Estimates, from a fitted model

For each compound: ML-estimated atomic volume [Å³]; ML-estimated formation enthalpy [eV per atom]
Ba2CrFePO3, 16.88 -2.18
AlCl3H8O3P, 13.93 -1.12
Cr3Li2N12Y, 9.93 -0.40
Er2Rh3Sn5, 20.5 -0.76
CuS3H6IO3, 14.28 -0.58
CdCl2Cu4H8O2, 11.75 -0.53
GaK2LiO2, 17.91 -1.58
KPSe10O2 (space group Pc), 26.3 -0.40
F14H2V2Zn, 12.47 -2.49
Ag2H12C3Se3I2N6, 14.98 -0.13
Fe2Ge6La4Mg2Ni, 20.9 -0.67
HfNa2Ge2H2O8 (space group P-1), 12.48 -2.21
Fe2PrSb2, 20.6 -0.53
B2Co7La3, 14.62 -0.28
Cl2H6N2OSe, 12.39 -0.33
Li0.95NaCs0.05SO4, 12.29 -2.10
Ag0.2Pd0.8 (space group Fm-3m), 15.17 -0.03
La2O4P, 15.52 -3.49
Cr4Li2O13 (space group P21/c), 13.34 -1.73
Bi4Ge2KPrSe11, 27.9 -0.65
Cs3In4Ir, 38.8 -0.22
As6CuH5Se, 17.74 0.04
KInCl4 (space group P21/c), 30.0 -1.67
Al2Sc2Bi2O9, 12.60 -2.81
Bi4CeO12Sc3, 14.17 -2.60
F6IrTl, 15.42 -1.76
LaO15V3W2, 14.19 -2.48
CFe4O4 (space group Cmc21), 10.68 -1.30
InH15P5I3, 17.15 -0.13
Zn2GeC8I2O8, 19.52 -0.79
Pr6V6P6Au3O17, 14.14 -2.50
ZnH8S2Br2N2, 13.14 -0.52